AgSrGe2O6 in C2/c / ML-r2SCAN + SOC / conduction spin splitting 0.0 meV